A fitted model's guesses for materials that may not exist (not first-principles results)

When the β-Al<sub>0.5</sub>Ga<sub>1.5</sub>O<sub>3</sub>/β-Al<sub>0.75</sub>In<sub>0.25</sub>GaO<sub>3</sub> interface (substrate: β-Al<sub>0.25</sub>In<sub>0.25</sub>Ga<sub>1.5</sub>O<sub>3</sub>(010)) is calculated with an ML model of a dielectric-dependent hybrid+SOC (remark: this method failed a lab check), the valence band offset E<sub>v</sub>(β-Al<sub>0.5</sub>Ga<sub>1.5</sub>O<sub>3</sub>) − E<sub>v</sub>(β-Al<sub>0.75</sub>In<sub>0.25</sub>GaO<sub>3</sub>) is 0.07 eV. We ran ML-r²SCAN+rVV10 on trigonal Bi<sub>2</sub>CaTe<sub>4</sub> (P31m) and found that its predicted E<sub>gap</sub> is 1.09 eV. When P42/mnm IrO2(110) on R3m GeTe(11-20) is calculated with ML-r²SCAN+rVV10 with HSE06 band edges (remark: this method failed a lab check), the n-type Schottky barrier height is 0.64 eV. When a-SiO<sub>2</sub>/(P,La)O<sub>x</sub>/a-HfO<sub>2</sub> (P:La = 50:50 in the interlayer) is calculated with ML-r²SCAN (remark: a learned potential made the glass; this method failed a lab check; the HfO2 is largely crystalline), the gate threshold voltage shift is -0.494 V. We ran ML-r²SCAN+rVV10 on the CdTe<sub>2</sub> bilayer (remark: this method failed a lab check) and found that its work of separation is 0.372 J/m^2. When rhombohedral AgAsO<sub>3</sub> (R-3) is calculated with ML-r²SCANh (remark: without LO-TO splitting), the ω<sub>max</sub>(Γ) is 725 cm-1. When Si incorporated on the Al sublattice in monoclinic AlCaF<sub>5</sub> (C2/c) is calculated with ML-HSE06 (remark: further charges may be stable), the (+1/0) donor level above the valence band is 7.74 eV. When melt-quenched amorphous lead tellurium oxide (Pb<sub>0.64</sub>Te<sub>0.36</sub>O<sub>1.36</sub>) is calculated with ML-r²SCAN with HSE06's shift (remark: a learned potential made the glass; this method failed a lab check), the predicted Tauc gap energy E<sub>T</sub> is 3.18 eV. When a (100)-oriented cubic Co<sub>3</sub>Ni surface (Pm-3m) is calculated with ML-RPBE, the RPBE adsorption energy of H is -0.39 eV. When orthorhombic SnHfCo<sub>2</sub>O<sub>6</sub> (Ibca) is calculated with ML-r²SCAN+U, the effective mass of electrons is 0.40 m0. We ran ML-r²SCAN on the Ru(Sn) alloy at 400 K and found that its intergranular segregation free energy is -0.71 eV. When the (10-1) H₂₃C₂₆SBrN₄O₈ surface (P2₁/c) (from the bulk band edges) is calculated with ML-HSE06, the ionization potential is 5.97 eV.